YSF (P4/nmm), Mg-on-Y substitution ($\mathrm{Mg_{Y}}$), at the defect's most favorable μ limit
functional: ML-r2SCAN with HSE06 band edges
remark: further charges may be stable
formation energy with the Fermi level at midgap: 1.32 eV

AlAgO$_{2}$ (I$\bar{4}$2d), Al antisite on the O site ($\mathrm{Al_{O}}$), at the defect's most favorable μ limit
functional: ML-r2SCAN with HSE06 band edges
remark: further charges may be stable
formation energy with the Fermi level at midgap: 6.82 eV

Li$_{2}$Mg$_{2}$S$_{3}$O$_{12}$ (Pbcn), Zn-on-Mg substitution ($\mathrm{Zn_{Mg}}$), at the defect's most favorable μ limit
functional: ML-r2SCAN with HSE06 band edges
remark: further charges may be stable
formation energy with the Fermi level at midgap: 0.22 eV

Zr$_{7}$SiO$_{16}$ (P4$_{2}$/mmc), vacancy on the Zr sublattice ($\mathrm{V_{Zr}}$), at the defect's most favorable μ limit
functional: ML-r2SCAN with HSE06 band edges
remark: further charges may be stable
formation energy with the Fermi level at midgap: 2.12 eV

Ga$_{2}$Li$_{2}$TeS$_{3}$ (C2), Mg-on-Li substitution ($\mathrm{Mg_{Li}}$), at the defect's most favorable μ limit
functional: ML-r2SCAN with HSE06 band edges
remark: further charges may be stable
formation energy with the Fermi level at midgap: 0.30 eV

NbDyBa$_{2}$O$_{6}$ (P2$_{1}$/c), vacancy on the Nb sublattice ($\mathrm{V_{Nb}}$), at the defect's most favorable μ limit
functional: ML-r2SCAN with HSE06 band edges
remark: further charges may be stable
formation energy with the Fermi level at midgap: 4.59 eV

MgSrSbF (P4/nmm), Co-on-Mg substitution ($\mathrm{Co_{Mg}}$), at the defect's most favorable μ limit
functional: ML-r2SCAN with HSE06 band edges
remark: further charges may be stable
formation energy with the Fermi level at midgap: 0.80 eV

AlCuO$_{2}$ (P6$_{3}$/mmc), C-on-O substitution ($\mathrm{C_{O}}$), at the defect's most favorable μ limit
functional: ML-r2SCAN with HSE06 band edges
remark: further charges may be stable
formation energy with the Fermi level at midgap: 7.21 eV

Al6Ge5 (R-3c), Ta on Ge's site, in the growth that favours it most
functional: ML-r2SCAN with HSE06 band edges
remark: further charges may be stable
formation energy with the Fermi level at midgap: 3.13 eV

Sn2TeSe (Pm), Se on Te's site, in the growth that favours it most
functional: ML-r2SCAN+rVV10 with HSE06 band edges
remark: further charges may be stable
formation energy with the Fermi level at midgap: 0.06 eV

Zn$_{2}$SrBaO$_{2}$Se$_{2}$ (P3m1), Li-on-Zn substitution ($\mathrm{Li_{Zn}}$), at the defect's most favorable μ limit
functional: ML-r2SCAN with HSE06 band edges
remark: further charges may be stable
formation energy with the Fermi level at midgap: 0.41 eV

BaSrBi2O6 (P21), interstitial Ba, in the growth that favours it most
functional: ML-r2SCAN with HSE06 band edges
remark: further charges may be stable
formation energy with the Fermi level at midgap: 4.79 eV

Cu$_{4}$Bi$_{4}$S$_{9}$ (Pnma), interstitial H atom ($\mathrm{H_{i}}$), at the defect's most favorable μ limit
functional: ML-r2SCAN with HSE06 band edges
remark: further charges may be stable
formation energy with the Fermi level at midgap: 1.02 eV

PtAgBiS$_{3}$ (P2$_{1}$2$_{1}$2$_{1}$), vacancy on the S sublattice ($\mathrm{V_{S}}$), at the defect's most favorable μ limit
functional: ML-r2SCAN with HSE06 band edges
remark: further charges may be stable
formation energy with the Fermi level at midgap: 1.34 eV

Pu2ScNa3Se6 (C2/m), Sc antisite on the Se site (Sc_Se), Δμ at the growth limit of lowest defect ΔH_f
functional: ML-r2SCAN+rVV10 with HSE06 band edges
remark: further charges may be stable
formation energy with the Fermi level at midgap: 3.12 eV

AlScMgSe$_{4}$ (Imma), native Mg interstitial ($\mathrm{Mg_{i}}$), at the defect's most favorable μ limit
functional: ML-r2SCAN with HSE06 band edges
remark: further charges may be stable
formation energy with the Fermi level at midgap: -0.40 eV

BaSe$_{2}$ (C2/c), F-on-Se substitution ($\mathrm{F_{Se}}$), at the defect's most favorable μ limit
functional: ML-r2SCAN+rVV10 with HSE06 band edges
remark: further charges may be stable
formation energy with the Fermi level at midgap: 1.13 eV

CdS (P6$_{3}$mc), Ag-on-Cd substitution ($\mathrm{Ag_{Cd}}$), at the defect's most favorable μ limit
functional: ML-r2SCAN+rVV10 with HSE06 band edges
remark: further charges may be stable
formation energy with the Fermi level at midgap: 0.72 eV

SnZn$_{2}$O$_{4}$ (Imma), Zr-on-Zn substitution ($\mathrm{Zr_{Zn}}$), at the defect's most favorable μ limit
functional: ML-r2SCAN with HSE06 band edges
remark: further charges may be stable
formation energy with the Fermi level at midgap: -1.04 eV

Sc$_{3}$YO$_{6}$ (Ia$\bar{3}$), Pb-on-Y substitution ($\mathrm{Pb_{Y}}$)
functional: an ML model of the study of a defect (r2SCAN, against HSE06's band edges)
remark: further charges may be stable
defect formation energy (DFE) with E$_{F}$ at the center of the band gap, under defect-favoring growth conditions: 0.70 eV

MgSeO$_{4}$·Ag$_{2}$O (C2/c), native O interstitial ($\mathrm{O_{i}}$), at the defect's most favorable μ limit
functional: ML-r2SCAN with HSE06 band edges
remark: further charges may be stable
formation energy with the Fermi level at midgap: 2.03 eV

Hg3NiS4 (P-43m), Ni on Hg's site, in the growth that favours it most
functional: ML-r2SCAN with HSE06 band edges
remark: further charges may be stable
formation energy with the Fermi level at midgap: 0.37 eV

InSb (P63mc), Sn on In's site, in the growth that favours it most
functional: ML-r2SCAN+rVV10 with HSE06 band edges
remark: further charges may be stable
formation energy with the Fermi level at midgap: 0.15 eV

TiPbO$_{3}$ (I4/m), Co-on-Ti substitution ($\mathrm{Co_{Ti}}$)
functional: an ML model of the study of a defect (r2SCAN, against HSE06's band edges)
remark: further charges may be stable
defect formation energy (DFE) with E$_{F}$ at the center of the band gap, under defect-favoring growth conditions: 0.61 eV

PbMgLa$_{2}$O$_{6}$ (R$\bar{3}$), Pb antisite on the Mg site ($\mathrm{Pb_{Mg}}$), at the defect's most favorable μ limit
functional: ML-r2SCAN with HSE06 band edges
remark: further charges may be stable
formation energy with the Fermi level at midgap: 0.76 eV

TaIn$_{2}$O$_{5}$ (C2/c), interstitial Al atom ($\mathrm{Al_{i}}$)
functional: an ML model of the study of a defect (r2SCAN+rVV10, against HSE06's band edges)
remark: further charges may be stable
defect formation energy (DFE) with E$_{F}$ at the center of the band gap, under defect-favoring growth conditions: 1.40 eV

KSb (P2$_{1}$/c), Sn-on-Sb substitution ($\mathrm{Sn_{Sb}}$), at the defect's most favorable μ limit
functional: ML-r2SCAN+rVV10 with HSE06 band edges
remark: further charges may be stable
formation energy with the Fermi level at midgap: 0.53 eV

PtLa$_{2}$SrO$_{5}$ (P4/mbm), La antisite on the Sr site ($\mathrm{La_{Sr}}$), at the defect's most favorable μ limit
functional: ML-r2SCAN with HSE06 band edges
remark: further charges may be stable
formation energy with the Fermi level at midgap: 1.21 eV

Mg$_{3}$GeO$_{5}$ (P4/nmm), Ge antisite on the Mg site ($\mathrm{Ge_{Mg}}$)
functional: an ML model of the study of a defect (r2SCAN, against HSE06's band edges)
remark: further charges may be stable
defect formation energy (DFE) with E$_{F}$ at the center of the band gap, under defect-favoring growth conditions: 0.51 eV

NbScO$_{4}$ (Pnc2), Mg-on-Sc substitution ($\mathrm{Mg_{Sc}}$), at the defect's most favorable μ limit
functional: ML-r2SCAN with HSE06 band edges
remark: further charges may be stable
formation energy with the Fermi level at midgap: 0.28 eV

SnAu$_{2}$BaS$_{4}$ (C222$_{1}$), Sc-on-Ba substitution ($\mathrm{Sc_{Ba}}$), at the defect's most favorable μ limit
functional: ML-r2SCAN+rVV10 with HSE06 band edges
remark: further charges may be stable
formation energy with the Fermi level at midgap: 2.23 eV

Ge$_{2}$SSe (R3m), S antisite on the Se site ($\mathrm{S_{Se}}$), at the defect's most favorable μ limit
functional: ML-r2SCAN+rVV10 with HSE06 band edges
remark: further charges may be stable
formation energy with the Fermi level at midgap: -0.08 eV